Estimates, from a fitted model

# ML-estimated incompressibility [GPa]; ML-estimated heat of formation [eV/at.]
TlTaS2F18 | 9.8 -2.2
Re2SrH2O9 | 32.0 -1.9
Yb12Lu | 18.2 -0.05
SrCsCl3 | 22.2 -2.7
Al0.1Ga0.9PO4 | 40.1 -2.5
MnVLi2O5 | 76 -2.4
LuS6Sc3 (C2) | 72 -2.2
TbNa3Br6 | 16.2 -2.0
BiSe2F11 | 18.3 -1.9
Pb2Fe2O7 | 176 -1.3
Lu2SiB12 | 190 -0.41
Sn3Ti | 81 -0.27
Pt4SeS5 | 72 -0.39
Pd0.9Ru0.1 | 195 0.03
Ba3F8Mg | 62 -4.1
Cs2PbI6 | 10.5 -1.1
Ti2Ho2S7 | 83 -1.8
TmCu3(OH)6F3 | 70 -1.7
P5N6 | 82 -0.15
Mn7SrTe12 (C2/m) | 34.5 -0.56
TiV2 | 138 -0.04
CaP2Si | 65 -0.8
Ta0.45W0.55 | 259 -0.10
Ta5O6 | 269 -2.2